Surrogate-model predictions

estimated HSE06 gives a complex of selenium at an oxygen site and tin in place of one silicon atom in alpha-quartz SiO2 (space group P3221) (remark: shallow levels aren't counted) a CBM-referenced depth of ε(+1/0) of 6.09 eV.
estimated HSE06 predicts that W at a site normally held by Al in the first coordination shell of the Ti_Al substitutional defect in alpha-Al2O3 (space group R-3c) has a binding energy at E_F = the conduction band's bottom of -0.11 eV.